| Compound | Symmetry | System | Theory | Remark | Result |
|---|---|---|---|---|---|
| Nb3InPd2O6 | R3 | - | ML-DFT-HSE06 | - | predicted E$_{gap}$ 0.00 eV |
| rutile-type RuO$_{2}$(100) contact on cubic CaS(100) | - | - | ML-r2SCAN+rVV10 with HSE06 band edges | this method failed a lab check | Φ$_{Bn}$ 2.48 eV |
| Au3Zn on GaN(0001) | - | - | ML-r2SCAN with HSE06 band edges | this method failed a lab check | Φ$_{Bn}$ 0.94 eV |
| Au$_{2}$PtLa | No. 15 | - | ML-DFT-r2SCAN | - | bulk resistivity at room temperature 31.0 μΩ cm |
| ML α-In$_{2}$Se$_{3}$ (tetrahedral In down) supported on TiS$_{2}$ | - | - | ML-r2SCAN+rVV10 with HSE06 band edges | this method failed a lab check | Φ$_{Bn}$ 1.35 eV |
| Cr$_{3}$Co$_{2}$O$_{12}$(010) surface | No. 60 | from the bulk band edges | ML-r2SCAN+U | - | valence band maximum below the vacuum level 9.30 eV |
| TiN(001) on TiSi-ended Ti5Si3(0001) (Mn5Si3 structure) | - | - | ML-r2SCAN+rVV10 | this method failed a lab check | separation work 1.95 J m-2 |
| Y$_{2}$Mo$_{3}$O$_{12}$ (yttrium molybdate) | No. 32 | H$_{i}$, defect formation energy minimized over growth conditions | ML-r2SCAN with HSE06 band edges | further charges may be stable | formation energy (E$_{F}$ = E$_{g}$/2) 0.16 eV |
| ML SnSe$_{2}$ supported on Cu(100) | - | - | ML-r2SCAN+rVV10 | - | unrelaxed work of separation W$_{sep}$ 3.07 J m-2 |
| ML ZrNCl supported on Nb(110) | - | - | ML-r2SCAN+rVV10 with HSE06 band edges | this method failed a lab check | Φ$_{Bn}$ -0.15 eV |
| GaSb$_{0.5}$As$_{0.5}$–Ga$_{0.375}$Al$_{0.625}$Sb heterointerface (substrate: Ge(110)) | - | - | ML-HSE06 + SOC | this method failed a lab check | band offset CBM(Al$_{0.625}$Ga$_{0.375}$Sb) − CBM(GaAs$_{0.5}$Sb$_{0.5}$) -0.18 eV |
| ZrK$_{4}$SiSb$_{2}$TeSe$_{2}$(201) surface | No. 12 | from the bulk band edges | ML-r2SCAN+rVV10 | - | valence band maximum below the vacuum level 3.51 eV |
| PdSnS3 | C2/m | interstitial Cu | ML-DD-RSH-CAM | further charges may be stable | trap level E$_{t}$ − E$_{v}$ (0/-1) 2.42 eV |
| K2Sc2UO6 | I-4m2 | - | ML-r2SCAN+rVV10 | - | electron effective mass 5.0 m₀ |
| amorphous Ta61Bi30Ti9 oxide | - | - | ML-r2SCAN with HSE06's shift | a learned potential made the glass; this method failed a lab check | predicted Tauc band gap 4.17 eV |
| HfSi$_{2}$O$_{6}$ | No. 15 | neutral V$_{O}$, O-rich growth conditions | ML-DFT-r2SCAN | - | ΔE$_{f}$ 5.83 eV |